Approximate values: calculated results with some random noise added.

The segregation energy from bulk GaAs for H as an interstitial at the interface of Al0.25Ga0.75As on GaAs(001) (0.78×10¹⁴ per cm²), according to approximate r2SCAN meta-GGA, is about -0.10 eV.
For a system consisting of Al- or Ga-site Be at the Al$_{0.5}$Ga$_{0.5}$As-on-GaAs(001) interface (1.56×10¹⁴ atoms/cm²), the approximate r2SCAN meta-GGA segregation energy from bulk GaAs is about 0.12 eV.
Method: approximate HSE06 hybrid DFT; property: segregation energy from bulk In$_{0.5}$Ga$_{0.5}$As; structure: As- or P-site C at the In$_{0.5}$Ga$_{0.5}$As-on-InP(001) interface (1.43×10¹⁴ atoms/cm²); value: about 0.10 eV.
For the segregation energy from bulk AlAs of Ge in place of Al or Ga at the interface of AlAs on GaAs(001) (1.56×10¹⁴ per cm²), approximate r2SCAN meta-GGA yields -0.04 eV.
For Bi substituting for Ge or Si at the interface of Ge grown on Si$_{0.25}$Ge$_{0.75}$(001) (0.79×10¹⁴ atoms/cm²) (remark: the alloy is an ordered stand-in), the E$_{seg}$ (from bulk Ge) expected from approximate r2SCAN meta-GGA is -0.05 eV.
The predicted segregation energy from bulk Si$_{0.5}$Ge$_{0.5}$ for Al_Ge or Al_Si at the Si$_{0.5}$Ge$_{0.5}$/Si(110) interface (1.19×10¹⁴ atoms/cm²) (remark: the alloy is an ordered stand-in), using approximate HSE06 hybrid DFT, is about 0.00 eV.
Density functional theory with approximate HSE06 hybrid DFT puts the E$_{seg}$ (from bulk Si) for Be in place of Ge or Si at the interface of Si0.5Ge0.5 on Si(111) (1.95×10¹⁴ per cm²) (remark: the alloy is an ordered stand-in) at about -0.6 eV.
With the approximate HSE06 hybrid DFT functional, the E$_{seg}$ (from bulk Si) for Al_Si at the GaP/Si(001) heterointerface (1.69×10¹⁴ atoms/cm²) works out to -1.13 eV.
Result for Si$_{0.5}$Ge$_{0.5}$ on Ge(001) with a substitutional Sb impurity (Ge or Si site) at the interface (0.78×10¹⁴ atoms/cm²) (remark: the alloy is an ordered stand-in), approximate r2SCAN meta-GGA level, segregation energy from bulk Si$_{0.5}$Ge$_{0.5}$: 0.09 eV.
